| crystal | symmetry | case | theory | remark | result |
|---|---|---|---|---|---|
| P6/mmm NbB2(10-11) on C2/c ZnSiO3(100) | - | - | ML-r2SCAN+rVV10 with HSE06 band edges | this method failed a lab check | Φ_Bn 2.02 eV |
| BP(110) (F-43m)/ZnAl₂O₄(110) (Fd-3m) interface | - | - | ML-r2SCAN+rVV10 with HSE06 band edges | - | valence band offset ΔE_v (positive if lower in ZnAl₂O₄) 3.07 eV |
| RbNa₂CuS₂ | No. 139 | - | ML-HSE06 | - | predicted E_g 3.25 eV |
| Cu₂SnO₃ | No. 2 | - | ML-r2SCAN+U and HSE06 | - | ε_s 9.4 |
| ordered Mg₀.₅Zn₀.₅InSb₃ | No. 36 | at 300 kelvin | ML-r2SCAN+rVV10 | - | isotopically pure lattice thermal conductivity 1.60 W/m-K |
| ordered Mg₀.₄Zn₀.₃Cd₀.₃Se₀.₂S₀.₈ | No. 2 | interstitial cadmium (Cdᵢ) diffusion, ion charge: 2, path: the easiest | ML-r2SCAN+rVV10 on a learned potential's paths | - | E_m 0.51 eV |
| GeRh₁₂Hf₁₁Se₁₂(0001) surface | No. 143 | - | ML-r2SCAN+rVV10 | - | specific surface energy 0.58 J/m² |
| Sr2MnTe2F2 | P-4m2 | - | ML-r2SCAN | - | hole effective mass 1.06 m_0 |
| Zn₃In₈Sn₃N₁₄ | No. 4 | - | ML-r2SCAN+rVV10 | - | CBM effective mass 0.083 m_0 |
| K3AcNp2S6 | C2/m | (101) surface | ML-r2SCAN+rVV10 | - | specific surface energy 0.58 J/m² |
| Ca₆ScSi₃As₉P₂ | No. 12 | - | ML-r2SCAN+rVV10, quasi-harmonic to first order | - | mean linear thermal expansion coefficient at 300 K from r2SCAN 12.5 ppm/K |
| Ca₈Rh₂Au | No. 8 | - | ML-r2SCAN | - | bulk modulus B_0 30.3 GPa |
| LiAgAu₂Ti₂O₆ | No. 12 | - | ML-r2SCAN | - | predicted E_g 1.22 eV |
| TlAgF₆ | No. 167 | - | ML-r2SCAN | - | CBM effective mass 4.1 m_0 |
| Zn0.375Cd0.625Se/AlAs0.3125Sb0.6875 on GaSb(001) | - | - | ML-HSE06+SOC | this method failed a lab check | conduction band offset ΔE_c (positive if lower in Zn₀.₃₇₅Cd₀.₆₂₅Se) 0.90 eV |
| PtCoO₂(11-20) (R-3m) on a CuInSe₂(110) (I-42d) substrate | - | - | ML-r2SCAN+rVV10 | this method failed a lab check | work of interfacial separation 1.29 J/m² |
| Ti₃BeNi₄As₄ | No. 59 | - | ML-r2SCAN | - | plasma frequency ω_p 1.84 eV |
| PdSb | P63/mmc | - | ML-PBEsol+SOC | - | resistivity ρ at 300 K 14.9 μΩ-cm |
| ScCo/c-BN(110) Schottky junction | - | - | ML-r2SCAN | - | interfacial energy 2.72 J/m² |
| Cs₃TlI₄ | No. 62 | - | ML-r2SCAN+rVV10 | - | bulk modulus B_0 11.5 GPa |
| amorphous SiO₂/HfO₂ with a mixed-oxide dipole layer (75% Pm, 25% Sn) | - | - | ML-r2SCAN | a learned potential made the glass; this method failed a lab check; the HfO2 is largely crystalline | change in threshold voltage -0.437 V |
| ordered BeTe₀.₅Se₀.₅ | No. 122 | fluorine-for-selenium substitution | ML-r2SCAN with HSE06 band edges | further charges may be stable | (+1/0) CTL above the VBM 2.17 eV |
| RbGa₃F₁₀ | No. 51 | gallium–rubidium anti-site defect pair, charge: 0 | ML-r2SCAN | - | antisite pair formation energy (nearby sites) 4.81 eV |
| ordered Ba₀.₅Ca₀.₅Se | No. 166 | - | ML-r2SCAN | - | heat of formation -2.31 eV/atom |
| yttrium monoaluminate perovskite(001) surface | - | from the bulk band edges | ML-r2SCAN | - | ionization energy 6.74 eV |
| zinc metal | No. 225 | single ruthenium impurity atom | ML-r2SCAN | - | solution energy relative to the elemental solute -0.11 eV |
| Pt(001) on LaPO4(010) (monazite structure) | - | - | ML-r2SCAN+rVV10 with HSE06 band edges | - | Φ_Bn 4.53 eV |
| amorphous SiO₂/HfO₂ with a mixed-oxide dipole layer (75% U, 25% Tc) | - | - | ML-r2SCAN | a learned potential made the glass; this method failed a lab check; the HfO2 is largely crystalline | change in threshold voltage -0.268 V |
| LaSi on CdSe(10-10) | - | - | ML-r2SCAN | - | interfacial energy -1.45 J/m² |
| Sc₆Fe₁₀CuAu(11-20) surface | No. 164 | - | ML-r2SCAN | - | specific surface energy 1.99 J/m² |
| Sc₆In₂CO(211) surface | No. 225 | - | ML-r2SCAN | - | specific surface energy 1.74 J/m² |
| Pt₃Pb/CdZnTe₂(001) Schottky junction | - | - | ML-r2SCAN | - | interfacial energy 0.23 J/m² |